Surrogate-model predictions for known or invented materials (not first-principles results)

compound  method  remark  result
AlP0.875Sb0.125/In0.5625Al0.4375As0.9375P0.0625 on InP(001)  ML-HSE06 + SOC  this method failed a lab check  barrier height for holes going from AlP<sub>0.875</sub>Sb<sub>0.125</sub> to In<sub>0.5625</sub>Al<sub>0.4375</sub>As<sub>0.9375</sub>P<sub>0.0625</sub> -0.06 eV
Al<sub>0.625</sub>Ga<sub>0.375</sub>P<sub>0.375</sub>Sb<sub>0.625</sub>/AlGaAs (Al content 25%) on a (001) InAs substrate  ML-HSE06 + SOC  this method failed a lab check  barrier height for holes going from Al<sub>0.625</sub>Ga<sub>0.375</sub>P<sub>0.375</sub>Sb<sub>0.625</sub> to Al<sub>0.25</sub>Ga<sub>0.75</sub>As 0.00 eV
CdSe/Hg0.1875Cd0.8125Se on InP(110)  ML-HSE06 + SOC  this method failed a lab check  barrier height for holes going from CdSe to Hg<sub>0.1875</sub>Cd<sub>0.8125</sub>Se -0.14 eV
In<sub>0.1875</sub>Al<sub>0.625</sub>Ga<sub>0.1875</sub>As/In<sub>0.0625</sub>Al<sub>0.9375</sub>As<sub>0.9375</sub>Sb<sub>0.0625</sub> on a (001) InP substrate  ML-HSE06 + SOC  this method failed a lab check  barrier height for holes going from In<sub>0.1875</sub>Al<sub>0.625</sub>Ga<sub>0.1875</sub>As to In<sub>0.0625</sub>Al<sub>0.9375</sub>As<sub>0.9375</sub>Sb<sub>0.0625</sub> 0.05 eV
ZnCdSe (Zn content 43.75%)/Hg<sub>0.3125</sub>Cd<sub>0.5</sub>Mg<sub>0.1875</sub>S<sub>0.875</sub>Se<sub>0.125</sub> on a (001) Zn<sub>0.375</sub>Cd<sub>0.625</sub>Se substrate  ML-HSE06 + SOC  this method failed a lab check  barrier height for holes going from Zn<sub>0.4375</sub>Cd<sub>0.5625</sub>Se to Hg<sub>0.3125</sub>Cd<sub>0.5</sub>Mg<sub>0.1875</sub>S<sub>0.875</sub>Se<sub>0.125</sub> 0.33 eV
In0.4375Ga0.5625As0.625P0.375/Al0.625Ga0.375As on GaAs(110)  ML-HSE06 + SOC  this method failed a lab check  barrier height for holes going from In<sub>0.4375</sub>Ga<sub>0.5625</sub>As<sub>0.625</sub>P<sub>0.375</sub> to Al<sub>0.625</sub>Ga<sub>0.375</sub>As 0.33 eV
Al0.125Ga0.875As0.75Sb0.25/Ge on InP(001)  ML-HSE06 + SOC  this method failed a lab check  barrier height for holes going from Al<sub>0.125</sub>Ga<sub>0.875</sub>As<sub>0.75</sub>Sb<sub>0.25</sub> to Ge -0.43 eV
In<sub>0.125</sub>Ga<sub>0.875</sub>As<sub>0.6875</sub>P<sub>0.3125</sub>/ZnSTe (Te content 56.25%) on a (001) GaAs<sub>0.75</sub>P<sub>0.25</sub> substrate  ML-HSE06 + SOC  this method failed a lab check  barrier height for holes going from In<sub>0.125</sub>Ga<sub>0.875</sub>As<sub>0.6875</sub>P<sub>0.3125</sub> to ZnS<sub>0.4375</sub>Te<sub>0.5625</sub> 0.11 eV
AlAs0.875P0.125/GaAs0.5625Sb0.4375 on AlAs0.625Sb0.375(110)  ML-HSE06 + SOC  this method failed a lab check  barrier height for holes going from AlAs<sub>0.875</sub>P<sub>0.125</sub> to GaAs<sub>0.5625</sub>Sb<sub>0.4375</sub> -0.88 eV
Ge/InAlP (In content 6.25%) on a (001) GaP substrate  ML-HSE06 + SOC  this method failed a lab check  barrier height for holes going from Ge to In<sub>0.0625</sub>Al<sub>0.9375</sub>P 1.83 eV
Al<sub>0.0625</sub>Ga<sub>0.9375</sub>As<sub>0.5</sub>Sb<sub>0.5</sub>/Hg<sub>0.6875</sub>Cd<sub>0.3125</sub>S<sub>0.6875</sub>Te<sub>0.3125</sub> on a (001) InP substrate  ML-HSE06 + SOC  this method failed a lab check  barrier height for holes going from Al<sub>0.0625</sub>Ga<sub>0.9375</sub>As<sub>0.5</sub>Sb<sub>0.5</sub> to Hg<sub>0.6875</sub>Cd<sub>0.3125</sub>S<sub>0.6875</sub>Te<sub>0.3125</sub> 0.43 eV
InAs/CdS<sub>0.1875</sub>Se<sub>0.3125</sub>Te<sub>0.5</sub> on a (001) InP substrate  ML-HSE06 + SOC  this method failed a lab check  barrier height for holes going from InAs to CdS<sub>0.1875</sub>Se<sub>0.3125</sub>Te<sub>0.5</sub> 0.28 eV
InAsP (P content 6.25%)/SiSn (Sn content 3.125%) on a (001) InP substrate  ML-HSE06 + SOC  this method failed a lab check  barrier height for holes going from InAs<sub>0.9375</sub>P<sub>0.0625</sub> to Si<sub>0.96875</sub>Sn<sub>0.03125</sub> 0.04 eV
In<sub>0.5625</sub>Ga<sub>0.4375</sub>As<sub>0.875</sub>P<sub>0.125</sub>/GaAs<sub>0.625</sub>P<sub>0.0625</sub>Sb<sub>0.3125</sub> on a (001) Al<sub>0.375</sub>Ga<sub>0.625</sub>As substrate  ML-HSE06 + SOC  this method failed a lab check  barrier height for holes going from In<sub>0.5625</sub>Ga<sub>0.4375</sub>As<sub>0.875</sub>P<sub>0.125</sub> to GaAs<sub>0.625</sub>P<sub>0.0625</sub>Sb<sub>0.3125</sub> -0.30 eV
SiGe (Ge content 50%)/SiGe (Ge content 37.5%) on a (110) Ge substrate  ML-HSE06 + SOC  this method failed a lab check  barrier height for holes going from Si<sub>0.5</sub>Ge<sub>0.5</sub> to Si<sub>0.625</sub>Ge<sub>0.375</sub> 0.06 eV
CdSSe (Se content 43.75%)/Al<sub>0.625</sub>Ga<sub>0.375</sub>As<sub>0.125</sub>Sb<sub>0.875</sub> on a (110) Ge substrate  ML-HSE06 + SOC  this method failed a lab check  barrier height for holes going from CdS<sub>0.5625</sub>Se<sub>0.4375</sub> to Al<sub>0.625</sub>Ga<sub>0.375</sub>As<sub>0.125</sub>Sb<sub>0.875</sub> -1.74 eV